Rough figures, taken from calculations and perturbed at random.

The approximate r²SCAN+rVV10 with HSE06 band edges conduction band offset of Cu₂CdGeSe₄ with respect to InGaP₂ for the Cu₂CdGeSe₄(001) [I4̄2m]/InGaP₂(001) [P4̄m2] [zincblende (100)] interface is about -1.76 eV.
Within approximate r²SCAN+rVV10 with HSE06 band edges, the conduction band offset of GdNbO₄ with respect to BiTaO₄ for C2/c GdNbO4(110) on Pnna BiTaO4(100) (remark: 4f levels left out) comes to 0.8 eV.
Note on P4mm PbTiO3(100) on P-6m2 InSe(0001): conduction band offset of PbTiO₃ with respect to InSe with approximate r²SCAN+rVV10 with HSE06 band edges is 1.4 eV.
We report the approximate r²SCAN+rVV10 with HSE06 band edges conduction band offset of HfO₂ with respect to CdS for Pca21 HfO2(100) on P63mc CdS(11-20) as 2.19 eV.
If approximate r²SCAN+rVV10 with HSE06 band edges is used for the CdZnTe₂(100) [P4̄m2] [zincblende (110)]/BeO(101̄0) [P6₃mc] interface, the resulting conduction band offset of CdZnTe₂ with respect to BeO is about -5.31 eV.
Evaluating the conduction band offset of ZnS with respect to NiSi₃P₄ for the ZnS(110) [F4̄3m]/NiSi₃P₄(102) [I4̄2m] interface with approximate r²SCAN+rVV10 with HSE06 band edges gives 0.3 eV.
Checked the approximate r²SCAN+rVV10 with HSE06 band edges conduction band offset of SnO₂ with respect to Mg₂Si for the SnO₂(110) [P4₂/mnm]/Mg₂Si(110) [Fm3̄m] interface and got -1.1 eV.
Q: What is the approximate r²SCAN+rVV10 with HSE06 band edges conduction band offset of PbSe with respect to Ba₄Ta₂O₉ for the PbSe(110) [Fm3̄m]/Ba₄Ta₂O₉(0001) [P6₃/m] interface? A: about -2.68 eV.
Q: What is the approximate r²SCAN+rVV10 with HSE06 band edges conduction band offset of CdAs₂ with respect to InBO₃ for the CdAs₂(100) [I4₁22]/InBO₃(101̄4) [R3̄c] interface? A: about -0.4 eV.
Q: What is the approximate r²SCAN+rVV10 with HSE06 band edges conduction band offset of PdS₂ with respect to GaP for the PdS₂(001) [Pbca]/GaP(100) [F4̄3m] interface? A: -1.09 eV.
With approximate r²SCAN+rVV10 with HSE06 band edges, the conduction band offset of Te with respect to HfS₂ for P3121 Te(10-10) on P-3m1 HfS2(0001) is about 0.2 eV.
With the approximate r²SCAN+rVV10 with HSE06 band edges functional, the conduction band offset of CsH with respect to SrZrN₂ for Fm-3m CsH(100) on R-3m SrZrN2(10-14) works out to 0.4 eV.
